# Predictions of a model fitted to DFT for materials that may not exist

monoclinic Ca10Hf2InFe2Sn (space group Pc) | ML-r2SCAN | maximum plasma energy ħω_p: 1.56 eV
tetragonal Pt12AgIn3 (space group P4/mmm) | ML-r2SCAN | maximum plasma energy ħω_p: 4.57 eV
tetragonal Rh4AgZnGa2 (space group P4/mmm) | ML-r2SCAN | maximum plasma energy ħω_p: 5.64 eV
Y3In2B2N3 (space group I4/mmm) | ML-r2SCAN | maximum plasma energy ħω_p: 4.90 eV
tetragonal CuTa2Pt9 (space group P4/mmm) | ML-r2SCAN | maximum plasma energy ħω_p: 3.04 eV
monoclinic Sr3Mg2Pt4 (space group C2/m) | ML-r2SCAN | maximum plasma energy ħω_p: 4.02 eV
orthorhombic V5Os (space group Cmmm) | ML-r2SCAN | maximum plasma energy ħω_p: 6.43 eV
rhombohedral Ta2AlC (space group R3m) | ML-r2SCAN | maximum plasma energy ħω_p: 5.80 eV